Estimated by a model fitted to DFT

crystal, functional, work per unit area to separate the interface into two free surfaces [J/m^2]
film of tetragonal YSi2 (101) on NbIr3 (100), ML-estimated r²SCAN+rVV10, 5.01